Estimates, from a fitted model

Columns: ML-estimated direct band gap [eV]; ML-estimated volume per atom [Å³]; ML-estimated Debye temperature [kelvin]; ML-estimated volume modulus [GPa]
Sn0.32Ge0.68S: 1.4 22.0 246 36.8
CoEuO3: 1.4 10.76 441 177
Al0.8B0.2As: 2.0 20.8 402 84
Ni3Ti3Sb4: 0.66 17.22 362 121
Cd2MgEr6Ge3S6: 1.4 21.7 281 78
Cd0.79Zn0.21S: 2.7 23.9 235 63
Ag3TmS3: 2.1 20.6 198 62
Ba3HgF7: 5.2 19.05 228 55